Surrogate-model predictions

compound; method; remark; work of separation [J m-2]
B2 NdZn (100) on top of tetragonal SnF4 (001); estimated r2SCAN+rVV10; this method failed a lab check: work of separation; 1.8
Al3Sc (111) in contact with NiSi (210); estimated r2SCAN+rVV10; this method has passed no lab check, and failed one on pairs that react; 2.7
ε-GaSe (0001) on top of hexagonal K3P (10-10); estimated r2SCAN+rVV10; -; 0.3
tetragonal Ta2Ni (101) on top of β-Co (111); estimated r2SCAN+rVV10; -; 4.6
P63/mmc NiSb(10-10) on Fd-3m LaNi2(100); estimated r2SCAN+rVV10; -; 2.5
rhombohedral Bi4Se3 (0001) on top of fcc Cu (100); estimated r2SCAN+rVV10; -; 1.2
Cu (001) in contact with Nb2C (0001); estimated r2SCAN+rVV10; this method has passed no lab check, and failed one on pairs that react; 4.2
polar orthorhombic ZrO2 (100) on top of cubic antiperovskite K3OI (100); estimated r2SCAN+rVV10; -; 2
face-centered cubic Pb (100) on top of tetragonal CoPt (101); estimated r2SCAN+rVV10; -; 2.1
hexagonal CuS (0001) on top of CaF2-type NiSi2 (111); estimated r2SCAN+rVV10; -; 2
fluorite-type PtIn2 (110) on top of rhombohedral RbPrSe2 (10-14); estimated r2SCAN+rVV10; this method failed a lab check: work of separation; 0.7
tetragonal TiAl (110) on top of monoclinic La2Si2O7 (001); estimated r2SCAN+rVV10; this method failed a lab check: work of separation; 1.3
CrVO4-type InVO4 (011) on top of cubic GaP (110); estimated r2SCAN+rVV10; -; 0.7
I-43d Cu15Si4(100) on Fm-3m PaN(100); estimated r2SCAN+rVV10; -; 2.4
Ia-3 Ho2O3(110) on Cmcm CaPtO3(110); estimated r2SCAN+rVV10; -; 2.5
cubic YIr2 (111) on top of orthorhombic Na2PtO2 (011); estimated r2SCAN+rVV10; this method failed a lab check: work of separation; 1.4
Pb(001) on YSi(111) (CrB structure); estimated r2SCAN+rVV10; this method has passed no lab check, and failed one on pairs that react; 1.1
tetragonal SrGa4 (101) on top of cubic YPt3 (100); estimated r2SCAN+rVV10; -; 3.8
body-centered cubic Na (110) on top of trigonal BaZnO2 (01-12); estimated r2SCAN+rVV10; this method failed a lab check: work of separation; 0.8
Fd-3m ScNi2(110) on R-3m PtTe(0001); estimated r2SCAN+rVV10; -; 2.4
Zr (0001) in contact with Ta-terminated Ta2B (001); estimated r2SCAN+rVV10; this method has passed no lab check, and failed one on pairs that react; 4
Pm-3m Ti3InN(110) on F-43m BeS(110); estimated r2SCAN+rVV10; this method failed a lab check: work of separation; 1.8
orthorhombic Pd3Te2 (010) on top of B1 LiF (100); estimated r2SCAN+rVV10; this method failed a lab check: work of separation; 0.4
Fm-3m RbI(110) on I4/mmm Ba2HfS4(110); estimated r2SCAN+rVV10; -; 0.3
cubic HfC (100) on top of hexagonal Pm (0001); estimated r2SCAN+rVV10; -; 2.4
Pm-3m YZn(100) on R-3m PtCoO2(0001); estimated r2SCAN+rVV10; -; 6.1
body-centered cubic Mo (100) on top of cubic Ge (110); estimated r2SCAN+rVV10; this method failed a lab check: work of separation; 3.7
cubic Laves phase YRh2 (111) on top of α-V3S (101); estimated r2SCAN+rVV10; -; 3
P63/mmc PtSn(10-10) on I4/mmm In(101); estimated r2SCAN+rVV10; -; 1.4
trigonal SiO2 (01-11) on top of wurtzite-stannite Cu2MgSiS4 (010); estimated r2SCAN+rVV10; -; 0.7
cubic PrH2 (110) on top of bixbyite Gd2O3 (110); estimated r2SCAN+rVV10; this method failed a lab check: work of separation; 1.9
hexagonal TiB2 (0001) on top of hexagonal WS2 (0001); estimated r2SCAN+rVV10; this method failed a lab check: work of separation; 2.7